Calculated results with some random noise added

monoclinic HfO2 (space group P21/c), W atom occupying a Hf site beside substitutional La on the Hf sublattice
functional: approximate HSE06
E(0/-1) − E_VBM: 4.41 eV

m-ZrO2, vacancy on the O sublattice paired with one Sc atom in place of a host Zr atom at nearest-neighbour distance
functional: approximate HSE06
remark: at or just beyond a band edge in HSE06
energy of the -1/-2 transition above the valence band top: 5.53 eV

HfZrO4 (space group Pc), complex of Sr on the Hf site and substitutional Y on the Hf sublattice, an ordered alloy
functional: approximate HSE06
remark: the host may rearrange around Sr_Hf–Y_Hf(+1)
position of the +1/0 level above the VBM: 0.49 eV

β-Si3N4, magnesium replacing a silicon atom beside boron at a silicon site
functional: approximate HSE06
binding energy of the -2 complex: -0.16 eV

zinc-blende GaAs (space group F-43m), Cu in place of one Ga atom paired with a Ga atom occupying an As site
functional: approximate HSE06
remark: Cu_Ga–Ga_As can rearrange into a lower defect
0/-1 thermodynamic level (from VBM): 0.26 eV

Ag, B_int, fcc
functional: approximate r2SCAN
activation energy for migration (in all three dimensions): 1.26 eV

quartz-type GeO2, C interstitial in charge state 0
functional: approximate r2SCAN
hopping barrier for long-range diffusion (along [0 0 1]): 2.95 eV

4H-carborundum, vanadium hopping between interstitial positions, net charge 0, unpaired electrons: 1
functional: approximate r2SCAN
remark: The lowest form's or the saddle's largest moves, in the smaller cell and then in HSE06, add up to over 0.8 Å, so HSE06's value is less sure
migration energy barrier E_m parallel to the (0 0 1) plane: 2.73 eV

In0.5Ga0.5As, with In and Ga in alternate (001) planes (the real alloy is mostly random), Sn_In-V_As pair
functional: approximate HSE06
binding energy of the neutral pair: 0.22 eV

diamond cubic Si (space group Fd-3m), Zn on Si's site next to interstitial Cr
functional: approximate HSE06
thermodynamic +1/0 level above the valence band: -0.01 eV

cubic AlAs, complex of a V_Al vacancy and an arsenic vacancy
functional: approximate HSE06
remark: v_Al can rearrange into a lower defect
binding energy (positive if they attract) (v_Al(-3) + v_As(+1) → v_Al–v_As(-2)): 2.32 eV

alpha-quartz SiO2 (space group P3221), F on O's site next to Mg on Si's site
functional: approximate HSE06
remark: the host may rearrange around F_O–Mg_Si(+1); the host may rearrange around Mg_Si(0)
binding energy (positive if they attract) (F_O(+1) + Mg_Si(0) → F_O–Mg_Si(+1)): 2.21 eV